Estimates for ideal, clean interfaces

ML-predicted r2SCAN+rVV10 gives antiperovskite Ti₃AlC (100) on a face-centered cubic actinium (111) substrate an interfacial work of separation of 2.12 J m-2.

ML-predicted r2SCAN+rVV10 predicts that Pm-3m LiTl(100) on I4/mcm Fe2B(101) has an interfacial work of separation of 2.22 J m-2.

ML-predicted r2SCAN+rVV10 gives β-BaO₂H₂ (001) on a cubic zinc sulfide (111)B substrate an interfacial work of separation of 1.04 J m-2.

ML-predicted r2SCAN+rVV10 predicts that orthorhombic YGe (010) on a tetragonal copper(I) sulfide (100) substrate (remark: this method failed a lab check: work of separation) has an interfacial work of separation of 1.8 J m-2.

ML-predicted r2SCAN+rVV10 predicts that rhombohedral B₁₃C₂ (011̄2) on an orthorhombic copper diselenide (010) substrate has an interfacial work of separation of 2.26 J m-2.

ML-predicted r2SCAN+rVV10 gives Fm-3m Ca(111) on I4/mmm Na4OI2(001) (remark: this method failed a lab check: work of separation) an interfacial work of separation of 0.19 J m-2.

ML-predicted r2SCAN+rVV10 predicts that cubic TaIr₃ (111) on a B35 CoSn (202̄1) substrate has an interfacial work of separation of 3.83 J m-2.

ML-predicted r2SCAN+rVV10 gives tetragonal barium peroxide (110) on a rhombohedral cadmium chloride (0001) substrate an interfacial work of separation of 0.32 J m-2.

ML-predicted r2SCAN+rVV10 predicts that face-centered cubic platinum (111) on a CrB-type tantalum monoboride (010) substrate has an interfacial work of separation of 5.98 J m-2.

ML-predicted r2SCAN+rVV10 gives rhombohedral bismuth telluride (0001) on a rhombohedral bismuth triiodide (0001) substrate an interfacial work of separation of 0.24 J m-2.

ML-predicted r2SCAN+rVV10 predicts that Cmcm VB(111) on I4/mmm Ba2ZrO4(001) (remark: this method failed a lab check: work of separation) has an interfacial work of separation of 1.17 J m-2.

ML-predicted r2SCAN+rVV10 gives I4/mcm Ni2B(101) on Cmcm NbB(010) an interfacial work of separation of 5.26 J m-2.

ML-predicted r2SCAN+rVV10 gives L12 ThRh₃ (100) on a cubic cesium bromide (110) substrate (remark: this method failed a lab check: work of separation) an interfacial work of separation of 0.78 J m-2.

ML-predicted r2SCAN+rVV10 gives cubic niobium-tin (110) on a monoclinic titanium trisulfide (001) substrate (remark: this method failed a lab check: work of separation) an interfacial work of separation of 3.53 J m-2.

ML-predicted r2SCAN+rVV10 predicts that tetragonal Zr₂Ni (101) on a tetragonal NiSi₃P₄ (100) substrate (remark: this method failed a lab check: work of separation) has an interfacial work of separation of 3.83 J m-2.

ML-predicted r2SCAN+rVV10 gives face-centered cubic platinum (100) on a rhombohedral Ba₂PCl (011̄2) substrate (remark: this method failed a lab check: work of separation) an interfacial work of separation of 1.01 J m-2.

ML-predicted r2SCAN+rVV10 gives WC-type zirconium monotelluride (101̄1) on a monoclinic lutetium tantalate (010) substrate (remark: this method failed a lab check: work of separation) an interfacial work of separation of 1.4 J m-2.

ML-predicted r2SCAN+rVV10 gives nickel monoaluminide (110) on an andalusite-type Al₂SiO₅ (101) substrate (remark: this method failed a lab check: a work of adhesion's change between two substrates) an interfacial work of separation of 0.86 J m-2.

ML-predicted r2SCAN+rVV10 predicts that tetragonal niobium phosphide (001) on a trigonal tellurium (101̄0) substrate (remark: this method failed a lab check: work of separation) has an interfacial work of separation of 3.07 J m-2.

ML-predicted r2SCAN+rVV10 gives R-3m Ge4As2Te7(0001) on Ibam Ba2ZnSb2(010) an interfacial work of separation of 0.52 J m-2.

ML-predicted r2SCAN+rVV10 predicts that hexagonal titanium (0001) on an orthorhombic Ta₃S₂ (010) substrate has an interfacial work of separation of 2.6 J m-2.

ML-predicted r2SCAN+rVV10 gives Fm-3m Rh(111) on P63/mmc Ti2InN(0001) an interfacial work of separation of 6.15 J m-2.

ML-predicted r2SCAN+rVV10 gives face-centered cubic gold (100) on a cubic zinc sulfide (110) substrate (remark: this method failed a lab check: work of separation) an interfacial work of separation of 0.91 J m-2.

ML-predicted r2SCAN+rVV10 gives CsCl-type TiTc (110) on a monoclinic Ta₆S (100) substrate an interfacial work of separation of 4.18 J m-2.